These calculated values have been blurred a little, so none is exact

Task: estimate the approximate HSE06 result for a vacancy–gallium defect pair (V_O–Ga_Al) in alpha-Al2O3 (R-3c).
Answer: transition level above valence band (-1/-2) 7.5 eV

Task: estimate the approximate HSE06 result for a beryllium–aluminum defect pair (Be_Ga–Al_Ga) in wurtzite GaN.
Answer: binding energy (positive if they attract) (between neutral defects) 0.32 eV